Estimated by a model fitted to DFT

Crystal	Symmetry	System	Functional	Remark	Result
zircon-type HfSiO4	-	first-neighbour pair formed by substitutional Lu on the Hf site and the Hf interstitial	ML-predicted HSE06	shallow levels aren't counted	distance of the +2/+1 level below the conduction band 2.8 eV
beta-Ga2O3	C2/m	complex of Sr substituting for Ga and Y replacing a Ga atom	estimated HSE06	shallow levels aren't counted	0/-1 level relative to the VBM 0.95 eV
diamond	-	1NN complex of a single Al atom replacing C with the Ti-on-C substitution	ML-estimated HSE06	shallow levels aren't counted	ε(+1/0) referenced to the valence band edge 1.48 eV
anatase (TiO2)	-	substitutional Zn on the Ti site in the first coordination shell of one In atom in place of a host Ti atom	surrogate HSE06	shallow levels aren't counted	+2/+1 thermodynamic level below the CBM 3.12 eV
wurtzite GaN	P63mc	one La atom in place of a host Ga atom and Cd occupying one Ga site on neighbouring sites	estimated HSE06	-	binding energy with pair and constituents neutral 0.33 eV
zinc-blende GaAs	-	Ta_Ga-Fe_i pair	ML-predicted HSE06	-	complex binding energy, Ta_Ga(+1) + Fe_i(+1) → Ta_Ga–Fe_i(+2) 0.11 eV
3C-SiC	F-43m	nearest-neighbor pair of Bi on the C site and Ag in place of one C atom	estimated HSE06	shallow levels aren't counted	energy of the +1/0 transition below the conduction band bottom 1.29 eV
alpha-quartz GeO2	P3121	nearest-neighbor pair of interstitial sodium and carbon on the oxygen site	estimated HSE06	-	energy lowering upon pairing, C_O(+1) + Na_i(+1) → C_O–Na_i(+2) -0.02 eV
α-quartz SiO2	-	Nb_Si-Na_i pair	ML-predicted HSE06	shallow levels aren't counted	transition level above valence band (0/-2) 7.38 eV
2H-WSe2	P63/mmc	P-on-Se substitution adjacent to Si at a site normally held by W	ML-HSE06	-	binding energy (positive if they attract) (P_Se(-1) + Si_W(-1) → P_Se–Si_W(-2)) -0.42 eV
polar orthorhombic HfO2	Pca21	single Ba atom replacing Hf next to Zr occupying one Hf site	surrogate HSE06	-	binding energy for all-neutral constituents 0.08 eV
wurtzite AlN	-	substitutional lithium on the aluminum sublattice paired with a selenium atom occupying a nitrogen site	estimated HSE06	-	stabilization energy of the pair in Li_Al(+1) + Se_N(+1) → Li_Al–Se_N(+2) 2.94 eV
Co	P63/mmc	yttrium hopping via vacancies, hcp, on Co's site, paired with a vacancy of Co	ML-estimated r2SCAN	-	rate-limiting migration barrier 1.26 eV
bulk 2H-MoS2	-	substitutional Si on the S sublattice paired with a C interstitial	surrogate HSE06	-	energy released by the reaction Si_S(0) + C_i(+1) → Si_S–C_i(+1) 2.17 eV
silicon	-	nearest-neighbor pair of P substituting for Si and Ag on the Si site	surrogate HSE06	shallow levels aren't counted	+1/0 level below the conduction band minimum 0.83 eV
BN	-	Se interstitial in charge state +1, hexagonal	surrogate HSE06	-	migration enthalpy 0.28 eV
CaF2	Fm-3m	complex of a Sn_Ca substitution and a missing fluorine atom	ML-estimated HSE06	shallow levels aren't counted	ε(+3/+1) measured down from the conduction band edge 4.85 eV
A-La2O3	-	C_O-Mg_La pair	ML-HSE06	shallow levels aren't counted	-2/-3 charge-state transition energy above the VBM 3.88 eV
InGaZnO4	P2/m	Ga replacing a Zn atom beside substitutional Ca on the Ga sublattice, an ordered alloy	ML-estimated HSE06	-	binding energy (positive if they attract) (Fermi level at mid-gap) 0.43 eV
α-Ge	-	nearest-neighbour pair of a single Sn atom replacing Ge and one Cu atom in an interstitial position	ML-estimated HSE06	-	neutral-state association energy 0 eV
B4 ZnO	-	complex of substitutional As on the Zn sublattice and substitutional Te on the O sublattice	surrogate HSE06	shallow levels aren't counted	charge transition level (+3/+2) below the conduction band minimum 1.39 eV
zinc-blende ZnS	-	nearest-neighbour pair of one Cl atom in place of a host S atom and substitutional B on the Zn site	ML-HSE06	shallow levels aren't counted	transition level below conduction band (+2/0) 0.96 eV
zircon, ZrSiO4	-	Ni atom at an interstitial site in charge state +3	ML-estimated HSE06	-	activation energy for migration 0.59 eV
bixbyite In2O3	-	interstitial Cl beside a Cl atom occupying an O site	estimated HSE06	-	binding energy (positive if they attract) (Cl_O(+1) + Cl_i(+1) → Cl_O–Cl_i(+2)) -0.36 eV
sinoite (Si2N2O)	-	I substituting for N paired with a Co_i interstitial	estimated HSE06	-	neutral binding energy 0.73 eV
β-Si3N4	-	Ga_Si substitutional defect and a single Be interstitial on neighbouring sites	ML-predicted HSE06	-	pair binding energy for a Fermi level at the valence band's top 1.2 eV
cubic InP	F-43m	complex of substitutional As on the In sublattice and a Mn_i interstitial	ML-HSE06	-	neutral complex dissociation energy 0.74 eV
BeO	-	interstitial Pt atom [+2], wurtzite	ML-r2SCAN	-	migration barrier 1.65 eV
GaSb	F-43m	diffusing Sn interstitials, q = -2, zinc-blende	ML-predicted HSE06	-	diffusion barrier 0.98 eV
SiGe, ordered as zinc blende (the real alloy is random)	-	1NN complex of an interstitial Cr atom with an interstitial K atom	estimated HSE06	-	energy lowering upon pairing, Cr_i(+1) + K_i(+1) → Cr_i–K_i(+2) -0.06 eV
MgO	Fm-3m	Y_Mg + V_Mg complex [-1], rock-salt	surrogate r2SCAN	-	migration barrier 2.81 eV
rhombohedral LaAlO3	-	nearest-neighbor pair of Zr in place of one La atom and a Nb atom occupying an Al site	ML-estimated HSE06	shallow levels aren't counted	thermodynamic charge transition level (0/-1) from the valence band 5.24 eV